Estimates, from a fitted model

# ML-estimated band-gap energy [eV]
IS, 2.29
Yb$_{0.2}$V$_{2}$Lu$_{0.8}$DyO$_{8}$, 3.68
LiH$_{0.6}$F$_{0.4}$, 6.45
PbSc$_{0.75}$Bi$_{0.25}$O$_{5}$As, 3.31
CsErCdO$_{3}$, 3.73
tetragonal Ba$_{2}$Br$_{2}$CuO$_{2}$ (I4/mmm), 1.99
Zn$_{2}$SbBr, 1.92
Ba2SnO0.08S3.92, 2.56
Rb4MnAs2S8, 2.10
Cs$_{0.04}$Tl$_{1.96}$GeTe$_{3}$, 0.44
cesium zinc aluminum telluride (CsZn4Al5Te12), 2.40
SmRu$_{0.01}$Nb$_{0.99}$O$_{4}$, 4.76
Al0.7In0.3As0.75Sb0.25, 1.58
monoclinic In$_{1.98}$Si$_{0.02}$O$_{3}$ (C2/m), 3.42
NaBaLa5O9, 4.86
YCuOSe$_{0.99}$Ti$_{0.01}$, 2.54
Bi$_{2}$Se$_{2}$O, 0.64
BaAlO$_{3}$, 4.37
rhombohedral Ti$_{0.8}$Sn$_{0.2}$NiW$_{0.028}$O$_{3}$ (R$\bar{3}$), 2.55
Li2CuSn3S8, 1.24
Ge6P, 0.68
Na$_{3}$Sr$_{3}$AlP$_{4}$, 1.88
Rb$_{2}$Gd$_{7}$Li$_{5}$O$_{14}$, 5.59
EuZn2Bi0.4Sb1.6, 0.32
Rb2Ta4O11, 3.91
CsMg$_{2}$CdBr$_{4}$Cl$_{3}$, 5.05
BaFeSeN, 0.73
Rb2LiHoBr6, 5.61
ZnZrO0.8S2.2, 2.37
MgCl$_{3}$, 5.20
Sm$_{0.9}$Y$_{2.1}$Te$_{4}$, 0.70
CuBi(AsS$_{3}$)$_{2}$, 1.17